Output of a DFT surrogate for materials that may not exist (not calculations)

When a neutral missing tungsten atom (v$_\text{W}$) in tungsten diphosphide (Cmc2$_1$, orthorhombic) (W-rich growth conditions) is calculated with ML-r²SCAN, the defect formation energy is 3.3 eV.
When a neutral O vacancy in Li3MnV3Ga2O10 (P21/c) (O-rich) is calculated with ML-r2SCAN+U, the defect formation energy is 5.3 eV.
When a neutral missing sulfur atom (Va$_\text{S}$) in vanadium pentasulfide (P$\bar{3}$m1, trigonal) (S-rich growth conditions) is calculated with ML-r2SCAN+rVV10, the defect formation energy is 0.4 eV.
When a neutral O vacancy in Sm4Lu2O9 (C2/m) (O-rich) is calculated with ML-r²SCAN, the defect formation energy is 6.6 eV.
When a neutral missing strontium atom (Va$_\text{Sr}$) in V$_2$CuSrO$_7$ (Pnma, orthorhombic) (Sr-rich growth conditions) is calculated with ML-r²SCAN, the defect formation energy is 10.1 eV.
When a neutral O vacancy in Ca2Co3O8 (P63mc) (O-rich) is calculated with ML-r2SCAN+U, the defect formation energy is 1.4 eV.
We ran ML-r²SCAN on a neutral missing selenium atom (v$_\text{Se}$) in ordered YSe$_{0.25}$S$_{0.75}$ (P6$_3$/mmc, hexagonal) (Se-rich growth conditions) and found that its defect formation energy is 4.3 eV.
We ran ML-r2SCAN+rVV10 on a neutral Pb vacancy in PbCd4S5 (R3m) (Pb-rich) and found that its defect formation energy is 2.6 eV.
We ran ML-r²SCAN on a neutral missing oxygen atom (v$_\text{O}$) in MoLa$_6$O$_{12}$ (R$\bar{3}$, rhombohedral) (O-rich growth conditions) and found that its defect formation energy is 4.6 eV.
When a neutral missing nitrogen atom (v$_\text{N}$) in MgCaN$_2$ (R$\bar{3}$m, rhombohedral) (N-rich growth conditions) is calculated with ML-r2SCANh, the defect formation energy is 0.7 eV.
We ran ML-r²SCAN on a neutral missing calcium atom (v$_\text{Ca}$) in Ag$_5$Mg$_5$Ca$_2$ (Pmmm, orthorhombic) (Ca-rich growth conditions) and found that its defect formation energy is 2.1 eV.
When a neutral missing germanium atom (v$_\text{Ge}$) in Ge$_5$Te$_6$ (R$\bar{3}$m, rhombohedral) (Ge-rich growth conditions) is calculated with ML-r²SCAN, the defect formation energy is 0.4 eV.
We ran ML-HSE06 on a neutral missing oxygen atom (v$_\text{O}$) in Mg$_2$Ce$_3$Ge$_4$O$_{16}$ (P$\bar{4}$2m, tetragonal) (O-rich growth conditions) and found that its defect formation energy is 2.3 eV.
We ran ML-r²SCAN on a neutral missing oxygen atom (v$_\text{O}$) in Ruddlesden-Popper bilayer calcium ruthenate (O-rich growth conditions) and found that its defect formation energy is 3.8 eV.
We ran ML-r²SCAN on a neutral missing carbon atom (v$_\text{C}$) in NbTa$_2$C$_3$ (Immm, orthorhombic) (C-rich growth conditions) and found that its defect formation energy is 0.3 eV.
We ran ML-r²SCAN on a neutral missing calcium atom (v$_\text{Ca}$) in PdCaSrSe$_3$ (C2/m, monoclinic) (Ca-rich growth conditions) and found that its defect formation energy is 6.1 eV.